Estimated by a model fitted to DFT

crystal, symmetry, system, theory, remark, result
monoclinic ZrO2, -, complex of Sn in place of one Zr atom and an O atom at an interstitial site, ML-estimated HSE06, shallow levels aren't counted, thermodynamic charge transition level (+2/+1) from the valence band 1.02 eV
InGaZnO4, P2/m, "nearest-neighbor pair of a vacant oxygen site and substitutional titanium on the zinc sublattice, an ordered alloy", ML-HSE06, -, complex binding energy with E_F at mid-gap -1.21 eV
zinc-blende GaAs, -, Na on the Ga sublattice and the Cu-on-Ga substitution side by side, ML-predicted HSE06, shallow levels aren't counted, depth of the -3/-4 level below the CBM 0.07 eV
β-Si3N4, -, C_Si-Mn_i pair, ML-HSE06, -, binding energy for C_Si(-2) + Mn_i(-1) → C_Si–Mn_i(-3) 2.95 eV
C, Fd-3m, "Te_C + V_C complex carrying total charge +2, diamond-cubic", ML-estimated r2SCAN, -, activation energy for migration 10.6 eV
zinc-blende AlAs, -, complex of substitutional rhenium on the aluminum sublattice and scandium in place of one aluminum atom, ML-HSE06, shallow levels aren't counted, energy of the 0/-1 transition above the valence band top 1.92 eV
ferroelectric orthorhombic HfO2, -, first-neighbour pair formed by one Lu atom in place of a host Hf atom and substitutional N on the O site, ML-estimated HSE06, shallow levels aren't counted, "+1/0 level, VBM-referenced 1.97 eV"
bulk hexagonal BN, -, interstitial Cu directly beside Y on the B sublattice, ML-estimated HSE06, -, complex binding energy for total charge -1 1.5 eV
theta-Al2O3, C2/m, Si replacing an Al atom next to a Mn_i interstitial, estimated HSE06, shallow levels aren't counted, E_C − ε(+2/+1) 2.94 eV
ZnTe, F-43m, "H atom at an interstitial site with charge -1, zinc-blende", estimated HSE06, -, long-range migration barrier 0.81 eV
sphalerite-type CdTe, -, Ge on Cd's site next to interstitial Ni, estimated HSE06, -, binding energy of the 0 complex 0.42 eV
α-quartz SiO2, -, substitutional Zn on the Si site next to an extra N atom between lattice sites, surrogate HSE06, -, energy gain upon Zn_Si(-1) + N_i(0) → Zn_Si–N_i(-1) 3.15 eV
SiC, -, "Mn on the Si site paired with a Si vacancy, q = +3, 4H", ML-predicted HSE06, -, migration enthalpy 5.76 eV
germanium, -, nearest-neighbour configuration of one Li atom in an interstitial position and the Au_Ge substitutional defect, ML-estimated HSE06, shallow levels aren't counted, transition level below conduction band (0/-1) 0.36 eV
ZnO, P63mc, "interstitial Zr diffusion, wurtzite, charge +2", estimated r2SCAN, -, hopping barrier for long-range diffusion 1.14 eV
In2O3, Ia-3, "interstitial W in charge state +6, bixbyite", ML-estimated HSE06, -, hopping barrier for long-range diffusion 1.72 eV
2H-WSe2, -, Sb_W substitution beside boron at a tungsten site, ML-predicted HSE06, shallow levels aren't counted, transition level for -2/-3 relative to the VBM 1.11 eV
GaN, P63mc, "Ni_int [+3], wurtzite", ML-predicted HSE06, -, activation energy for migration 1.55 eV
CaF2, -, "Cr in interstitial configuration in the +3 charge state, fluorite-type", surrogate HSE06, -, long-range migration barrier 2.33 eV
rock-salt MgO, -, single H interstitial immediately neighbouring interstitial Li, ML-estimated HSE06, -, binding energy (positive if they attract) (Fermi level at mid-gap) -0.22 eV
ZnSe, F-43m, "Ti(i), q = +2, zinc-blende", ML-HSE06, -, long-range migration barrier 1.25 eV
bixbyite Sc2O3, -, Sn-on-Sc substitution and one Si atom in place of a host Sc atom side by side, ML-estimated HSE06, -, neutral binding energy 2.04 eV
zinc-blende InP, -, Cd atom occupying an In site paired with F replacing a P atom, ML-HSE06, -, complex binding energy with E_F at the valence band's top 1.12 eV
beta-Ga2O3, C2/m, nearest-neighbor pair of a Zr atom occupying a Ga site and La at a Ga site, estimated HSE06, -, pair binding energy at total charge +1 0.1 eV